Surrogate-model predictions

Within surrogate HSE06, a vanadium interstitial complexed with calcium substituting for hafnium in monoclinic hafnium dioxide in #14 is found to have an E_bind (> 0 is attractive) for n-type limit, EF = Ec of -0.23 eV.